Surrogate-model predictions

4H-SiC, Al_C substitution paired with a Hf_C substitution by surrogate HSE06 (remark: shallow levels aren't counted) → E_C − ε(+2/+1) 2.29 eV
quartz (SiO2) (P3221), As at a site normally held by Si paired with the Re-on-Si substitution at nearest-neighbour distance by ML-HSE06 (remark: shallow levels aren't counted) → ε(0/-1) above the valence band maximum 5.2 eV
monoclinic ZrO2 (P21/c), Ge on Zr's site next to Si on Zr's site by ML-HSE06 (remark: shallow levels aren't counted) → ε(+2/+1) − E_V 0.35 eV
fluorite CaF2, N_F-P_Ca pair by surrogate HSE06 → energy gain upon N_F(-2) + P_Ca(+1) → N_F–P_Ca(-1) 3.58 eV